Q: What does ML-r2SCAN+D3 give for amorphous silicon-arsenic-tellurium-sulfur (5 at.% Si, 41 at.% As, 4 at.% Te and 50 at.% S) (remark: a learned potential made the glass)?
A: The formation energy per atom (ΔE_f) is -0.12 eV atom⁻¹.

Q: What does ML-DFT-r2SCAN give for Zr8O5N3 (space group R-3m, No. 166)?
A: The intrinsic resistivity at 300 K is 49 μΩ·cm.

Task: estimate the ML-r2SCAN+rVV10 result for Li(110)/anti-CdI2-structured Ta2C(0001) (remark: this method failed a lab check).
Answer: work of separation (WoS) 2.32 J m-2

Task: estimate the ML-r2SCAN with HSE06 band edges result for a Ho dopant on a Na site in Ga3CoNa4O8 (space group R-3m, No. 166) (remark: further charges may be stable; 4f levels left out).
Answer: (0/−1) acceptor level above the valence band 4.05 eV

Q: What does ML-DFT-r2SCAN give for BeY2Na2B8O17 (space group C2/c, No. 15)?
A: The electron effective mass m* is 0.66 mₑ.

Q: What does ML-DFT-r2SCAN give for Pt15CuBeBi7 (space group P1)?
A: The predicted bandgap is 0.00 eV.

Q: What does ML-r2SCAN+rVV10 give for a HgCdTe2(100) [zincblende (110)]/TmIn3(100) stack (remark: this method failed a lab check)?
A: The work of interfacial separation is 1.19 J m-2.

Task: estimate the ML-DFT-r2SCAN result for PtPdCu4O8 (space group Fmm2, No. 42).
Answer: electron effective mass m* 1.98 mₑ

Q: What does ML-DFT-HSE06 give for amorphous germanium-arsenic-tellurium-selenium (23 at.% Ge, 12 at.% As, 52 at.% Te and 13 at.% Se) (remark: a learned potential made the glass)?
A: The predicted band gap (tail states excluded) is 1.42 eV.

Q: What does ML-DFT-r2SCAN give for La3GaO6 (space group R-3, No. 148)?
A: The predicted bandgap is 4.22 eV.

Task: estimate the ML-r2SCAN+rVV10 result for a SiSe2(100)/GeSb2Te4(0001) stack (remark: this method failed a lab check).
Answer: work of interfacial separation 0.18 J m-2

Q: What does ML-r2SCAN with HSE06 band edges give for interstitial Ne in MgZn3O4 (space group Pmn21) (in the growth that favours it most) (remark: further charges may be stable)?
A: The energy of defect formation with the Fermi level at the gap centre is 1.86 eV.